These calculated values have been blurred a little, so none is exact.

Q: What is the approximate DFT-r2SCAN segregation energy from bulk In0.5Al0.5P for Zn_Al, Zn_Ga or Zn_In at the In0.5Al0.5P/In0.5Ga0.5P(001) interface (1.55·10¹⁴ at./cm²)? A: -0.17 eV.
Based on approximate DFT-r2SCAN, the dopant segregation energy (interface minus Si bulk) for Se in place of Ge or Si at the interface of Ge on Si(110) (1.59×10¹⁴ per cm²) is estimated at about -0.04 eV.
Q: What is the approximate DFT-r2SCAN segregation energy from bulk In0.5Al0.5P for Si in place of Al, Ga or In at the interface of In0.5Al0.5P on In0.5Ga0.5P(001) (0.78×10¹⁴ per cm²)? A: about -0.14 eV.
If you need the segregation energy from bulk GaAs for Ge in place of Al or Ga at the interface of Al0.5Ga0.5As on GaAs(001) (0.78×10¹⁴ per cm²), approximate DFT-r2SCAN gives about -0.06 eV.
For the GaP/Si(001) interface containing F interstitials (1.69·10¹⁴ at./cm²), approximate DFT-HSE06 gives the dopant segregation energy (interface minus Si bulk) as about -0.3 eV.
The short answer is that the approximate DFT-HSE06 segregation energy from bulk Si0.5Ge0.5 for the Si0.5Ge0.5/Si(110) interface containing F interstitials (1.19·10¹⁴ at./cm²) (remark: the alloy is an ordered stand-in) is -0.01 eV.
We consider substitutional P on the As site at the Al0.25Ga0.75As/GaAs(001) interface (1.56·10¹⁴ at./cm²), for which the approximate DFT-HSE06 segregation energy from bulk GaAs is -0.07 eV.
Method: approximate DFT-HSE06; property: dopant segregation energy (interface minus Si bulk); structure: Bi in place of Ge or Si at the interface of Ge on Si(001) (1.69×10¹⁴ per cm²); value: -0.06 eV.
In the case of zinc substituted for germanium or silicon at the interface of Ge grown on Si(001) (1.69·10¹⁴ at./cm²), the dopant segregation energy (interface minus Si bulk) from approximate DFT-r2SCAN is about -0.9 eV.
Approximate DFT-r2SCAN dopant segregation energy (interface minus Ge bulk) for Ge on (001)-oriented Si0.25Ge0.75 with Mg occupying Ge or Si lattice sites at the interface (0.79·10¹⁴ at./cm²) (remark: the alloy is an ordered stand-in): 0.08 eV.
For selenium substituted for arsenic or phosphorus at the interface between In0.5Ga0.5P and the GaAs(001) substrate (0.78·10¹⁴ at./cm²), approximate DFT-r2SCAN gives the segregation energy from bulk In0.5Ga0.5P as -0.07 eV.
The short answer is that the approximate DFT-r2SCAN dopant segregation energy (interface minus Ge bulk) for B in place of Ge or Si at the interface of Ge on Si0.25Ge0.75(001) (1.59×10¹⁴ per cm²) (remark: the alloy is an ordered stand-in) is about 0.02 eV.
The table lists the approximate DFT-r2SCAN segregation energy from bulk In0.5Ga0.5As for substitutional Bi on the As site at the In0.5Al0.5As/In0.5Ga0.5As(001) interface (1.44·10¹⁴ at./cm²) as 0.04 eV.
Estimated dopant segregation energy (interface minus Si bulk) for In incorporated on Ge or Si sites at the boundary between the Si0.5Ge0.5 layer and the underlying Si(111) (1.95·10¹⁴ at./cm²) (remark: the alloy is an ordered stand-in) (approximate DFT-HSE06): -0.3 eV.
In the case of Pb in place of Ge or Si at the interface of Ge on Si(110) (1.59×10¹⁴ per cm²), the dopant segregation energy (interface minus Si bulk) from approximate DFT-HSE06 is -0.02 eV.
The approximate DFT-r2SCAN functional places the segregation energy from bulk Si0.5Ge0.5 for the Si0.5Ge0.5/Si(110) interface containing O interstitials (1.19·10¹⁴ at./cm²) (remark: the alloy is an ordered stand-in) at about 0.2 eV.
